# Properties predicted by machine learning (not first-principles results)

Re2ZnO8 (C2/m)
functional: ML-HSE06
high-frequency dielectric constant: 3.07